1. CsCdInCl$_{4}$ (#11): ML-r2SCAN+U+rVV10 formation energy -1.52 eV per atom
2. KCa4Hg2TlC16 (C2/m): ML-r2SCAN+rVV10 formation energy -0.13 eV per atom
3. Mo$_{3}$Ge$_{2}$Si$_{4}$ (#129): ML-r2SCAN formation energy -0.34 eV per atom
4. MgGe$_{2}$Bi$_{2}$ (#15): ML-r2SCAN+rVV10 formation energy 0.04 eV per atom